Surrogate-model predictions

| Crystal | Method | Work of separation [J/m²] |
|---|---|---|
| cubic CuI(100) on a LuNiSb(110) substrate | ML-r²SCAN+rVV10 | 1 |
| Mo2B(101) on a NbTe2(10-1) substrate | ML-r²SCAN+rVV10 | 1.9 |
| Fm-3m SrF2(110) on P63mc InN(11-20) | ML-r²SCAN+rVV10 | 0.7 |
| orthorhombic SrZrO3(001) on a GdScO3(001) substrate | ML-r²SCAN+rVV10 | 3.2 |